Properties predicted by machine learning for possibly hypothetical materials (not first-principles results).

Crystal, Symmetry, Functional, Result
triclinic Lu3SI3O2, P1, ML-r²SCAN and r²SCAN+rVV10, ionic contribution to the dielectric constant 6
Ca8Y4Mn2Ir9Ru, Cm, ML-DFT-r2SCAN, "ε″ (interband, 1.5 eV) 25"
monoclinic Ba2Ca2ZnCuSi6, Pm, ML-DFT-r2SCAN, electronic density of states at the Fermi level N(E_F) 0.26 per eV per atom
Fm-3m platinum(111)/Pm-3m LaPd3(111) stack, -, ML-r²SCAN+rVV10, d_min (film–substrate) 2.7 Å
trigonal strontium aluminum tin oxide Sr3AlSn2O9, P-3m1, ML-DFT-r2SCAN, Fermi-level density of states g(E_F) in the presence of SOC 0.31 per eV per atom
orthorhombic zirconium titanium zinc oxide ZrTi7Zn16O32, I222, ML-r²SCANh, estimated energy gap including spin-orbit interaction 3.9 eV
hexagonal magnesium niobium oxide MgNb3O6, P6322, ML-DFT-r2SCAN, T_vis of a 10 nm film 65 %
orthorhombic intermetallic Sr2AuBi3, Fmmm, ML-DFT-r2SCAN, lowest plasmon excitation energy 11 eV